{"compound": "amorphous As42Si24Te34", "method": "ML-r2SCAN", "remark": "a learned potential made the glass", "static dielectric constant": 14}